Neural-network predictions for known or invented materials (not first-principles results)

ML-PBEsol+U predicts that triclinic F$_{12}$MnP$_{2}$ in P$\bar{1}$ has an ε$_{s}$ of 4.5.